Machine-learning estimates (not first-principles results):

Lu3Mn8Bi [R3m]
functional: ML-DFT-r2SCAN
solar absorptance αs (opaque): 44 %

Sr2CuSeO6 [I4/m]
functional: ML-DFT-r2SCAN
ΘD from the first moment of the phonon DOS: 622 K